Approximate values: calculated results with some random noise added.

Turning to the interface of Si on Si0.75Ge0.25(001) (remark: the alloy is an ordered stand-in), the approximate DFT-r2SCAN conduction band offset (Si less Si0.75Ge0.25) amounts to about -0.03 eV.
Method: approximate DFT-HSE06; property: conduction band offset (In0.25Ga0.75N less GaN); structure: the In0.25Ga0.75N/GaN(0001) interface; value: about -0.53 eV.
The conduction band offset (Si0.5Ge0.5 less Si) obtained with approximate DFT-r2SCAN for the Si0.5Ge0.5/Si(001) interface (remark: the alloy is an ordered stand-in) is 0.14 eV.
Evaluating the conduction band offset (AlAs less GaAs) for the AlAs/GaAs(001) interface with approximate DFT-r2SCAN gives about 0.32 eV.
This section concerns the interface of Ge on Si0.25Ge0.75(001) (remark: the alloy is an ordered stand-in), whose conduction band offset (Ge less Si0.25Ge0.75) in approximate DFT-r2SCAN is about 0.1 eV.
Based on approximate DFT-HSE06, the conduction band offset (In0.5Al0.5As less InP) for the In0.5Al0.5As/InP(001) interface is estimated at 0.2 eV.
For the Si0.5Ge0.5/Si(111) interface (remark: the alloy is an ordered stand-in), approximate DFT-r2SCAN gives the conduction band offset (Si0.5Ge0.5 less Si) as about 0.2 eV.
Within the approximate DFT-r2SCAN approximation, the conduction band offset (InAs less GaSb) for the InAs/GaSb(001) interface takes the value about -0.74 eV.
Evaluating the conduction band offset (In0.25Ga0.75N less GaN) for the interface of In0.25Ga0.75N on GaN(0001) with approximate DFT-HSE06 gives about -0.61 eV.
Within the approximate DFT-HSE06 approximation, the conduction band offset (GaAs less Ge) for the GaAs/Ge(110) interface takes the value -0.1 eV.
For the Ge/Si(111) interface, we find the approximate DFT-HSE06 conduction band offset (Ge less Si) to be about 0.32 eV.
The short answer is that the approximate DFT-r2SCAN conduction band offset (In0.5Al0.5As less In0.5Ga0.5As) for the In0.5Al0.5As/In0.5Ga0.5As(001) interface is about 0.7 eV.
Approximate DFT-HSE06 puts the conduction band offset (Ge less Si0.25Ge0.75) for the interface of Ge on Si0.25Ge0.75(001) (remark: the alloy is an ordered stand-in) at about 0.15 eV.
If you need the conduction band offset (Al0.5Ga0.5As less GaAs) for the Al0.5Ga0.5As/GaAs(001) interface, approximate DFT-r2SCAN gives 0.26 eV.
Approximate DFT-r2SCAN predicts the conduction band offset (InAs less GaSb) for the InAs/GaSb(001) interface to be -0.77 eV.
When the Si0.5Ge0.5/Si(110) interface (remark: the alloy is an ordered stand-in) is treated with approximate DFT-HSE06, the conduction band offset (Si0.5Ge0.5 less Si) is 0.03 eV.
What does approximate DFT-r2SCAN give for the conduction band offset (In0.25Ga0.75As less GaAs) of the In0.25Ga0.75As/GaAs(001) interface? about -0.32 eV.
With the approximate DFT-r2SCAN functional, the conduction band offset (In0.5Al0.5As less InP) for the In0.5Al0.5As/InP(001) interface works out to about 0.3 eV.
